ML-hybrid DFT (HSE06) predicts that Cl5 Hf1 In1 (space group No. 15) has an electronic permittivity of 3.47.